Surrogate-model predictions for possibly hypothetical materials (not calculations).

formula  space group  case  theory  remark  result
iridium in titanium at 650 K  -  -  ML-r2SCAN meta-GGA  -  free energy of segregation to grain boundaries -0.53 eV
Sr$_{4}$P$_{2}$O(110) covered by rhombohedral CuAlO$_{2}$(01$\bar{1}$2)  -  -  ML-r2SCAN+rVV10 with HSE06 band edges  -  valence offset (film less substrate) -2.23 eV
amorphous Fe38Ge36W26 oxide  -  -  ML-r2SCAN with HSE06's shift  a learned potential made the glass; this method failed a lab check  predicted Tauc gap 4.21 eV
Ba$_{3}$Ni$_{4}$Ge$_{6}$Pd  No. 115  -  ML-r2SCAN meta-GGA  -  plasma frequency 3.87 eV
amorphous Ge6Se60Bi34  -  -  ML-r2SCAN+rVV10  a learned potential made the glass  density 6.06 g/cm³
RbY(SO4)2  P-1  -  ML-r2SCAN meta-GGA  -  static dielectric constant 7.4
MgSrBaSb$_{2}$  No. 164  300 K  ML-r2SCAN+rVV10  -  isotopically pure lattice thermal conductivity 3.07 W/(m K)
MnP4  P-1  S on P's site, in the growth that favours it most  ML-r2SCAN with HSE06 band edges  further charges may be stable  formation energy with Fermi level in mid gap 1.02 eV
CrInO$_{3}$(121) slab  No. 62  from the bulk band edges  ML-HSE06 hybrid DFT  -  ionization energy 7.09 eV
a-Y$_{0.9}$Al$_{0.1}$O$_{1.95}$/1L MoS$_{2}$ interface  -  -  ML-r2SCAN with hybrid band edges  a learned potential made the glass; this method failed a lab check  electron barrier 3.37 eV
lithium pertechnetate(114) slab  No. 88  -  ML-r2SCAN+rVV10  -  surface energy 0.37 J/m²
P-3m1 SrMg2Bi2(10-11) on R-3m CaCN2(01-12)  -  -  ML-r2SCAN+rVV10 with HSE06 band edges  -  valence offset (film less substrate) 2.97 eV